Approximate values: calculated results with some random noise added.

Estimated Qd for vacancy-mediated Zr diffusion on the Rh sublattice in rhodium (Fm-3m, fcc) (approximate DFT (r2SCAN)): 3.61 eV.
In the approximate DFT (r2SCAN) description of vacancy-mediated Ga diffusion on the Ir sublattice in iridium (Fm-3m, fcc), the Qd is about 3.9 eV.
The approximate DFT (r2SCAN) prediction for the Qd of vacancy-mediated Co diffusion on the Rh sublattice in rhodium (Fm-3m, fcc) is about 3.61 eV.
The table lists the approximate DFT (r2SCAN) Qd for Pd migration by the vacancy mechanism in Cu (Fm-3m, fcc, on Cu's site, paired with a vacancy of Cu) as 1.9 eV.
